Machine-learning estimates, not calculations

According to ML-predicted r2SCAN+rVV10, B2 NdCd (111) deposited on hexagonal Hf (0001) has a work of separation of 2.67 J/m².